According to ML-r2SCAN+rVV10, a (102)-oriented tetragonal LiZn₂InSe₄ surface in I4̄2m, #121 has a surface energy per unit area of 0.57 J/m2.